Machine-learning estimates, not calculations

surrogate r²SCAN+rVV10 run on cubic LaRh2(100)/cubic LaMg2(100) stack finished: work of separation = 2.96 J/m²